compound	space group	method	largest longitudinal d [pC/N]
Sc2GeSe5	Imm2	ML-r²SCAN+rVV10 and r²SCAN	5.2
CdZnGe2P4	I-4	ML-r²SCAN	0.4
CuSiAsS	R3m	ML-r²SCAN	1.5
Ba2Na2SeSF2	P4mm	ML-r²SCAN	2.1